ML estimates (not calculations).

We ran ML-r²SCAN on AsBaOZn (space group P-3m1) and found that its bulk elastic modulus is 65 GPa.
We ran ML-r²SCAN on the La-Cu-Zn compound La₃CuZn₂ (space group P4/mmm) and found that its bulk elastic modulus is 51.0 GPa.